A fitted model's guesses for materials that may not exist:

ML-r2SCAN+U shifted to the HSE06 gap predicts that inverse spinel NiAl2O4 (space group P4_122) has a direct absorption at 589 nm of 0.0 per μm.